Estimates for ideal, clean interfaces

We ran ML-r2SCAN+rVV10 on Hf₂S(0001) (P6₃/mmc) grown on PbSe(111) (Fm-3m) (remark: this method failed a lab check: work of separation) and found that its work of separation W_sep is 2.96 J/m2.
We ran ML-r2SCAN+rVV10 on NiB(110) (Cmcm) grown on CrB₄(001) (Pnnm) and found that its work of separation W_sep is 3.72 J/m2.
When V₃Sb(100) (Pm-3n) grown on TiSb₂(110) (I4/mcm) is calculated with ML-r2SCAN+rVV10, the work of separation W_sep is 2.39 J/m2.
We ran ML-r2SCAN+rVV10 on In(110) (I4/mmm) grown on SnSe(010) (Cmcm) (remark: this method failed a lab check: work of separation) and found that its work of separation W_sep is 0.54 J/m2.